Machine-learning estimates, not calculations

ML-predicted HSE06 gives Si on Hf's site next to interstitial Co in monoclinic HfO2 (P21/c) (remark: shallow levels aren't counted) a (3+/2+) triple donor level above the valence band of 1.54 eV.

estimated HSE06 predicts that Zn on Zr's site next to Zn on Zr's site in HfZrO4 (Pc) (an ordered alloy) has a pair binding energy for Zn_{Zr}′ + Zn_{Zr}′ ⇌ (Zn_{Zr}–Zn_{Zr})′′ (energy cost of separating the pair) of 0.81 eV.

estimated HSE06 gives the rhenium-manganese pair (Re_{Zr}–Mn_{Zr}) in baddeleyite (ZrO2) (remark: shallow levels aren't counted) a (3+/2+) triple donor level above the valence band of 1.32 eV.

surrogate HSE06 gives Fe on Ga's site next to In on Ga's site in zinc-blende GaP (F-43m) a pair binding energy for neutral pair from neutral constituents (energy cost of separating the pair) of 0.07 eV.

surrogate HSE06 predicts that the beryllium-selenium pair (Be_{i}–Se_{Si}) in 4H-SiC (No. 186) has a pair binding energy for Fermi level in the middle of the gap (energy cost of separating the pair) of -0.04 eV.

ML-HSE06 predicts that the niobium-nitrogen pair (Nb_{B}–N_{B}) in hexagonal BN (remark: shallow levels aren't counted) has a (0/−) acceptor level above the valence band of 4.38 eV.

surrogate r2SCAN predicts that phosphorus hopping between interstitial positions in bulk 2H-MoS2 (No. 194) (q=+1) has a migration barrier of 0.82 eV.

estimated HSE06 gives Cu on Al's site next to a vacancy of Al in alpha-Al2O3 (R-3c) (remark: shallow levels aren't counted) a (−/2−) double acceptor level below the conduction band of 6.29 eV.

ML-predicted r2SCAN predicts that iron hopping between interstitial positions in rutile TiO2 (No. 136) (q=+3) has a migration barrier of 1.07 eV.

estimated r2SCAN predicts that tungsten hopping between interstitial positions in rutile SnO2 (No. 136) (q=+5) has a migration barrier of 1.42 eV.

ML-estimated r2SCAN predicts that Co migration by the interstitial mechanism in CdTe (F-43m) (zinc-blende, charge +1) has a migration barrier of 0.44 eV.

ML-HSE06 predicts that Al on In's site next to Br on O's site in bixbyite In2O3 (Ia-3) has a pair binding energy for Fermi level at the host's own trapped hole's level (energy cost of separating the pair) of 0.43 eV.

ML-predicted HSE06 predicts that the silicon-aluminum pair (Si_{Ga}–Al_{Ga}) in CuAu-I ordered InGaAs2 (an ordered alloy) has a pair binding energy for Fermi level in the middle of the gap (energy cost of separating the pair) of -0.03 eV.

ML-HSE06 gives the lithium-vacancy pair (Li_{i}–V_{W}) in 2H-WS2 a pair binding energy for Fermi level at the valence band maximum (energy cost of separating the pair) of 0.61 eV.

ML-HSE06 predicts that the tin-iodine pair (Sn_{Ca}–I_{F}) in CaF2 (calcium fluoride) (No. 225) has a pair binding energy for I_{F}^× + Sn_{Ca}^× ⇌ (I_{F}–Sn_{Ca})^× (energy cost of separating the pair) of 0.96 eV.

surrogate HSE06 predicts that the scandium-magnesium pair (Sc_{Al}–Mg_{Al}) in wurtzite AlN (No. 186) has a pair binding energy for Fermi level in the middle of the gap (energy cost of separating the pair) of 0 eV.

estimated HSE06 gives the sodium-potassium pair (Na_{i}–K_{i}) in zinc-blende InP a pair binding energy for Fermi level in the middle of the gap (energy cost of separating the pair) of -0.27 eV.

ML-predicted HSE06 predicts that the beryllium-iodine pair (Be_{i}–I_{N}) in wurtzite GaN (No. 186) (remark: shallow levels aren't counted) has a (2+/0) transition level above the valence band of 3.07 eV.

estimated HSE06 gives the beryllium-beryllium pair (Be_{C}–Be_{C}) in diamond (C) (remark: shallow levels aren't counted) a (+/0) donor level above the valence band of 0.2 eV.

ML-HSE06 gives the tin-scandium pair (Sn_{Y}–Sc_{Y}) in cubic Y2O3 (No. 206) a pair binding energy for Sc_{Y}^× + Sn_{Y}^• ⇌ (Sc_{Y}–Sn_{Y})^• (energy cost of separating the pair) of 0.15 eV.

estimated HSE06 gives C on O's site next to P on O's site in β-Ga2O3 (C2/m) a pair binding energy for C_{O}^× + P_{O}′ ⇌ (C_{O}–P_{O})′ (energy cost of separating the pair) of 1.63 eV.

ML-estimated HSE06 gives Sb on Si's site next to Se on O's site in alpha-quartz SiO2 (P3221) a pair binding energy for neutral pair from neutral constituents (energy cost of separating the pair) of 1.06 eV.

ML-predicted HSE06 predicts that Li on La's site next to interstitial O in hexagonal La2O3 (P-3m1) (remark: shallow levels aren't counted) has a (0/2−) transition level above the valence band of 1.53 eV.

ML-estimated r2SCAN predicts that the chlorine–vacancy pair moving on the titanium sublattice in hcp Ti (No. 194) has a migration barrier of 1.04 eV.